Surrogate-model predictions

At the ML-estimated HSE06 hybrid DFT level, a complex of Fe incorporated on the Al sublattice and a Li interstitial in aluminum nitride AlN shows a pair binding energy (positive means attraction) for Fe_Al⁰ + Li_i⁺ -> (Fe_Al–Li_i)⁺ of 0.14 eV.
According to ML-HSE06 hybrid DFT, a complex of Hf incorporated on the Al sublattice and O incorporated on the As sublattice in aluminum arsenide AlAs has a pair binding energy (positive means attraction) for Hf_Al⁺ + O_As⁺ -> (Hf_Al–O_As)²⁺ of 0.1 eV.
According to ML-predicted HSE06 hybrid DFT, a complex of Ga incorporated on the In sublattice and Nb incorporated on the In sublattice in bixbyite In2O3 has a pair binding energy (positive means attraction) for neutral pair from neutral constituents of 0.12 eV.
At the ML-estimated HSE06 hybrid DFT level, a complex of As incorporated on the O sublattice and a Na interstitial in cubic Y2O3 (Ia-3) shows a pair binding energy (positive means attraction) for As_O⁻ + Na_i⁻ -> (As_O–Na_i)²⁻ of 0.36 eV.